Machine-learning estimates, not calculations

## tetragonal BiOCl(001)/trigonal CaI2(0001)
ML-estimated r2SCAN+rVV10 results
work of separation: 0.19 J/m^2

## hexagonal YSi2(10-11)/cubic GeTe(111)
ML-estimated r2SCAN+rVV10 results
remark: this method failed a lab check: work of separation
work of separation: 0.76 J/m^2